## YAuCuAs2 (space group P3m1, #156)
ML-r2SCAN results
predicted band-gap energy: 0.00 eV